Neural-network predictions for materials that may not exist (not first-principles results).

Q: What does ML-r2SCAN give for SrCu4Al4 (I4/m, No. 87)?
A: The shear modulus is 48.1 GPa.

Q: What does ML-r2SCAN give for Zr2CoGa2 (P4/mmm, No. 123)?
A: The shear modulus is 72 GPa.